# Estimates from a network trained on simulations (not calculations)

MgBeTe2 [R3m] by ML-r2SCAN+rVV10 and r2SCAN → maximum longitudinal piezoelectric voltage coefficient g_33* 26 mV m/N
Ba-Pt-Cu compound Ba2Pt2Cu [No. 15] by ML-r²SCAN → ratio of absorption cross-section to particle volume for a small sphere suspended in water at wavelengths of 400 to 700 nm 16.7 μm²/μm³
calcium iron iridium phosphide Ca2FeIr4P3 [No. 115] by ML-r²SCAN → v_t 2.69 km/s
SnSi3Te4 [No. 160] by ML-r2SCAN+rVV10 → predicted SOC-corrected minimum direct gap 0.30 eV
yttrium titanium indium oxide Y2TiInO [No. 123] by ML-r²SCAN → absorptive part of the interband relative permittivity at 0.5 eV 29.8
dysprosium tantalum silicide DyTa2Si2 [No. 139] by ML-r²SCAN → absorptive part of the interband relative permittivity at 0.5 eV 24.5
LiInI4 [P21/c] by ML-r2SCAN+rVV10 shifted to the HSE06 gap → birefringence at 589 nm 0.072
NbCo4Ge [F-43m] by ML-r²SCAN → density of states at the Fermi energy 0.92 per eV per atom
HoCd [Pm-3m] by ML-r²SCAN → B/G 2.13
Fm-3m CoSi2 (111) on P-4m2 InGaSb2 (001) [zincblende (100)] by ML-r2SCAN+rVV10 with HSE06 band edges (remark: this method failed a lab check) → p-SBH -0.03 eV
R3m InSe (0001) on Fm-3m Rb2O (110) by ML-r2SCAN+rVV10 with HSE06 band edges → conduction band offset ΔE_c (positive if lower in Rb2O) -2.52 eV
gadolinium indium oxide Gd3InO6 [No. 36], at T = 300 K by ML-r²SCAN → lattice thermal diffusivity α_L 1.72 mm²/s
Mn-Cu-Hg compound MnCuHg6 [No. 12] by ML-r²SCAN → maximum Drude plasma frequency 5.58 eV
Mg-V-Ga compound Mg5VGa4 [No. 123] by ML-r²SCAN → v_t 2.56 km/s
P-3m1 PtS2 (0001)/P2/c ZnWO4 (010) stack by ML-r2SCAN+rVV10 → shortest interatomic distance across the interface 2.87 angstrom
scandium tin antimonide Sc6SnSb [No. 194] by ML-r²SCAN → zero-point vibrational energy 29.4 meV atom⁻¹